Surrogate-model predictions

Task: estimate the estimated r2SCAN+rVV10 result for cubic yttrium dihydride (110) deposited on hexagonal Pm (0001).
Answer: work of separation W_sep 1.65 J/m2

Q: What does estimated r2SCAN+rVV10 give for cubic Pd₃Sn (111) deposited on α2-Ti₃Al (0001)?
A: The work of separation W_sep is 4.32 J/m2.

Task: estimate the estimated r2SCAN+rVV10 result for fcc platinum (111) deposited on orthorhombic lanthanum chromite (110) (remark: this method failed a lab check: work of separation).
Answer: work of separation W_sep 1.41 J/m2

Q: What does estimated r2SCAN+rVV10 give for La(111) on VC(110) (rock salt structure) (remark: this method has passed no lab check, and failed one on pairs that react)?
A: The work of separation W_sep is 3.84 J/m2.

Q: What does estimated r2SCAN+rVV10 give for tetragonal MnPd (110) deposited on cubic YIr₂ (110)?
A: The work of separation W_sep is 3.59 J/m2.

Q: What does estimated r2SCAN+rVV10 give for cubic potassium bromide (100) deposited on cubic YNiBi (100)?
A: The work of separation W_sep is 0.66 J/m2.

Task: estimate the estimated r2SCAN+rVV10 result for Bi(0001) on SiO2(100) (rutile structure) (remark: this method failed a lab check: a work of adhesion's change between two substrates).
Answer: work of separation W_sep 0.28 J/m2

Task: estimate the estimated r2SCAN+rVV10 result for Sn(100) on NaCl(110) (rock salt structure) (remark: this method failed a lab check: a work of adhesion's change between two substrates).
Answer: work of separation W_sep 0.3 J/m2